ML-r2SCAN+U gives CuLi(PO4)2 in P21/m (for T = 300 K) a lattice part of the thermal conductivity along c of 3.06 W m⁻¹ K⁻¹.
ML-r2SCAN+rVV10 gives K4La3Pu3Te12 in P422 a μ_0M of 0.173 T.
ML-r2SCAN+rVV10 shifted to the HSE06 gap gives Se18H13As5 in P-1 a n(0) of 2.44.
ML-r2SCAN gives La(SeO4)Cl in P21/c a r2SCAN gap without SOC of 4.27 eV.
ML-r2SCAN gives Li9Nb3Cu4S14 in Pm a highest lattice vibrational frequency of 501 1/cm.
ML-r2SCAN gives Ni2Ru7Ir2 in P-1 a P(E_F) of -2 %.
ML-r2SCAN+rVV10 predicts that Ba6Pt2Cu in C2/m has a V/N of 45.0 Å^3/atom.
ML-r2SCAN+U gives AgO2Se in P-1 (for T = 300 K) an anharmonic linewidth/frequency (heat-capacity-weighted, %) of 5.12.
ML-r2SCAN+rVV10 and r2SCAN predicts that Cs2ZnCl4 in I4/mmm has an effective mass of the electron polaron of 1.05 m0.
ML-r2SCAN gives Sr2O(SO4) in Cmcm a zero-point vibrational energy (ZPVE) of 76 meV/atom.
ML-r2SCAN predicts that ErNi2B2 in C2/c has a maximum Drude plasma frequency of 3.92 eV.
ML-r2SCAN with spin–orbit coupling gives Si16H12F4As2 in P21/c a spin-splitting parameter α of the valence band of 0.0000 eV Å.
ML-r2SCAN gives CrRh4Ga3 in I4/mmm an intensity reflection coefficient at 450 nm of 51.1 %.
ML-r2SCAN gives La2Au5In8Ga2 in Cmmm an intensity reflection coefficient at 550 nm of 64.2 %.
ML-r2SCAN+U predicts that Pb2FeWO6 in P21/c has an electron effective mass for density of states calculations of 2.14 m0.
ML-r2SCAN predicts that Sr2Cu(PO4)2 in C2/m has a highest lattice vibrational frequency of 1179 1/cm.
ML-r2SCAN gives Ac2Ge2O7 in P2221 (at 300 K) a median mean free path of heat carriers of 23.6 nm.
ML-r2SCAN predicts that V5MoAl2 in I4/mmm has an elastic stiffness constant C44 of 107.7 GPa.
ML-r2SCAN with spin–orbit coupling gives C4H3KNb2O2Se in P2/c a conduction band spin splitting parameter α_c of 0.0000 eV Å.
ML-r2SCAN shifted to the HSE06 gap predicts that MgZn3W4O16 in P2 has a n(0) of 2.16.
ML-r2SCAN gives Zr6MnAlIn2Cu3 in Cm a volume-specific absorption cross-section σ_abs/V of a small sphere in H₂O (400–700 nm) of 15.3 μm²/μm³.
ML-r2SCAN+rVV10 with HSE06 band edges gives hexagonal MoS2 (0001) with an orthorhombic Ag2GeS3 (010) overlayer an E_c(Ag2GeS3) - E_c(MoS2) of -0.22 eV.
ML-r2SCAN gives NaTl3Cu4Te2O12 in C2/m (for T = 300 K) a lattice component of thermal conductivity (κ_l) of 0.87 W m⁻¹ K⁻¹.
ML-r2SCAN gives Al2Te2Se in Cmc21 a constant-volume specific heat capacity at 298 K of 0.297 J g⁻¹ K⁻¹.
ML-r2SCAN+rVV10 predicts that Cu2BeSnTe2S2 in C2 (for T = 300 K) has a median mean free path of heat carriers of 131 nm.
ML-r2SCAN+rVV10 predicts that Ba2YInO5 in Cmc21 has a predicted a_V (lowest direct gap) of -1.48 eV.
ML-r2SCAN gives ScZrSn2 in P4/mmm an intensity reflection coefficient at 550 nm of 49.0 %.
ML-r2SCAN gives CeIr2V2 in P4/nmm a predicted fundamental gap including spin–orbit effects of 0.00 eV.
ML-r2SCAN+rVV10 predicts that monoclinic Sc2Si2O7 (110) covered by tetragonal Mo2N (101) has a shortest interatomic distance across the interface of 2.07 Å.
ML-r2SCAN+U gives LaTmMo2O8 in P-3m1 a Debye temperature of 268 K.
ML-r2SCAN+rVV10 predicts that NiCoTe2 in Amm2 has a P(E_F) of 2 %.
ML-r2SCAN predicts that Si2CoAl in Immm has a maximum local magnetic moment of 0.41 μ_B.